Machine-learning estimates, not calculations

[surrogate HSE] HfO2 (Pca21), Li on Hf's site next to interstitial Na (remark: shallow levels aren't counted): ε(0/-2) − E_v = 1.43 eV
[ML-estimated HSE] w-aluminum nitride, zinc on the aluminum site neighboring manganese on the aluminum site (remark: shallow levels aren't counted): ε(+1/0) − E_v = 1.1 eV
[ML-HSE] zircon-type ZrSiO4, cobalt in an interstitial position neighboring carbon on the silicon site (remark: shallow levels aren't counted): ε(-2/-3) − E_v = 6.2 eV
[estimated r²SCAN] zinc-blende boron arsenide, diffusion of interstitial antimony, q = +3: migration barrier = 2.73 eV
[ML-predicted HSE] 2H-WSe2 (P63/mmc), Br on Se's site next to Cd on W's site: E_b for neutral defects (positive means attraction) = 1.97 eV
[ML-HSE] zinc-blende ZnSe, vacant selenium site neighboring magnesium on the zinc site: E_b for Fermi energy at the valence band edge (positive means attraction) = 0.09 eV
[estimated r²SCAN] fluorite-type nickel disilicide, Va_Si-mediated Na_Si diffusion: migration barrier = 2.1 eV
[ML-predicted r²SCAN] anatase titanium dioxide, diffusion of interstitial selenium, q = +4: migration barrier = 1.73 eV
[ML-estimated HSE] cubic aluminum arsenide, vacant aluminum site neighboring selenium on the arsenic site: E_b for (Se_As-Va_Al)[0] formed from Se_As[+1] + Va_Al[-1] (positive means attraction) = 1.06 eV
[estimated HSE] bixbyite yttrium oxide, zinc on the yttrium site neighboring zinc on the yttrium site: E_b for (Zn_Y-Zn_Y)[-4] formed from Zn_Y[-3] + Zn_Y[-1] (positive means attraction) = -0.28 eV
[surrogate r²SCAN] GaSb (F-43m), Sc migration by the vacancy mechanism, zinc-blende, on Ga's site, paired with a vacancy of Ga, charge +3: migration barrier = 1.7 eV
[ML-r²SCAN] MgO (Fm-3m), Cu migration by the interstitial mechanism, rock-salt, charge +2: migration barrier = 0.68 eV